Ag3InTiS4 [P-43m]
functional: ML-r2SCAN+rVV10
hole effective mass mh*: 1.03 m_0

Nd3CoInS7 [Cc]
functional: ML-r²SCAN
hole effective mass mh*: 5.4 m_0

ZnSrF4 [P-1]
functional: ML-r²SCAN
hole effective mass mh*: 8.6 m_0

CaPt(CN)4 [I4/m]
functional: ML-HSE06 with spin-orbit coupling where it matters, averaged at 300 K
avg. mh* at the HSE06 level: 2.19 m_0

TlLaCr2O8 [P4/nnc]
functional: ML-r²SCAN
hole effective mass mh*: 3.23 m_0

K6LuCl5F4 [P63]
functional: ML-r2SCAN+rVV10
hole effective mass mh*: 12.4 m_0

Eu4TeMo4S3O24 [Pc]
functional: ML-r2SCAN+U+rVV10
hole effective mass mh*: 37 m_0

Cs2K3NaAg2Br8 [Cmcm]
functional: ML-r2SCAN+rVV10
hole effective mass mh*: 2.77 m_0

Ca2MgCdSn2Br4O4 [P-1]
functional: ML-r²SCAN
hole effective mass mh*: 1.60 m_0

SrB2O4 [Imma]
functional: ML-r²SCAN
hole effective mass mh*: 2.66 m_0

Zr6GeTa2O18 [P63/m]
functional: ML-r²SCAN
hole effective mass mh*: 4.2 m_0

TbInSiO5 [P21/c]
functional: ML-r2SCAN+rVV10
hole effective mass mh*: 4.7 m_0

Na6BeSi2 [C2/m]
functional: ML-r²SCAN
hole effective mass mh*: 0.73 m_0

K2Ru(BrO3)6 [C2/c]
functional: ML-r²SCAN
hole effective mass mh*: 20.6 m_0

LiGaAs2O7 [C2]
functional: ML-r²SCAN
hole effective mass mh*: 3.5 m_0

RbTlF2 [Pmc21]
functional: ML-r²SCAN
hole effective mass mh*: 1.25 m_0

CsNaLa2S4 [Cm]
functional: ML-r2SCAN+rVV10
hole effective mass mh*: 2.13 m_0

La2Y4Hg3O12 [P31m]
functional: ML-r²SCAN
hole effective mass mh*: 4.0 m_0

CdBi2F12 [P-1]
functional: ML-r2SCAN+rVV10
hole effective mass mh*: 17.5 m_0

Na3TcN3 [Cm]
functional: ML-r2SCAN+rVV10
hole effective mass mh*: 4.6 m_0

RuAsTe [C2/m]
functional: ML-r²SCAN
hole effective mass mh*: 0.64 m_0

CeHfZr2Sn2O12 [Pmn21]
functional: ML-r²SCAN
hole effective mass mh*: 2.13 m_0

TiSb2S7 [Fddd]
functional: ML-r2SCAN+rVV10
hole effective mass mh*: 1.00 m_0

C26H10N4S4 [P-1]
functional: ML-r2SCAN+rVV10
hole effective mass mh*: 2.51 m_0